Crystal & Space group & Case & Functional & Remark & Result \\
\hline
In$_{0.5}$Ga$_{0.5}$As$_{0.9375}$Sb$_{0.0625}$/AlAs$_{0.5625}$Sb$_{0.4375}$, coherently strained to (001)-oriented In$_{0.75}$Al$_{0.25}$As & - & - & ML-HSE06 + spin-orbit coupling & this method failed a lab check & hole barrier from the first layer into the second 0.18 eV \\
YRhW$_{3}$Si (110) surface & I4mm & - & ML-DFT-r2SCAN & - & surface energy 2.23 J/m² \\
SrTaO$_{2}$N & Pmn2$_{1}$ & - & ML-DFT-r2SCAN & - & mean electron effective mass 0.53 electron masses \\
Ce$_{8}$B$_{4}$N & R$\bar{3}$m & - & ML-DFT-r2SCAN & - & plasma frequency 1.61 eV \\
crystalline NbW gate on HfO$_{2}$ & - & - & ML-DFT-r2SCAN & a learned potential made the glass & unrelaxed work of separation 3.01 J/m² \\
Ca$_{2}$Sb (11$\bar{2}$3) surface & R$\bar{3}$m & - & ML-r²SCAN+rVV10 & - & work function 2.82 eV \\
V20InW10S49 & P-3 & (21-31) surface & ML-DFT-r2SCAN & - & surface energy 0.79 J/m² \\
single-layer BiOCl in contact with TiC(100) & - & - & ML-r²SCAN+rVV10 & - & unrelaxed work of separation 0.33 J/m² \\
orthorhombic SrSn(010) deposited on double perovskite Ca$_{3}$WO$_{6}$(001) & - & - & ML-r²SCAN+rVV10 & this method failed a lab check & work of separation 1.12 J/m² \\
Ba$_{8}$Sb$_{3}$AsSe$_{2}$ & P2$_{1}$/m & - & ML-DFT-r2SCAN & - & electronic permittivity by r2SCAN 7.40 \\
Li7Mg2Pa7Ge7Sb8N3 & P4/nmm & - & ML-DFT-HSE06 & - & estimated band gap 0.00 eV \\
amorphous Nb$_{0.58}$Te$_{0.42}$O$_{2.29}$ & - & - & ML-r²SCAN+rVV10 & a learned potential made the glass & formation energy -2.17 eV/atom \\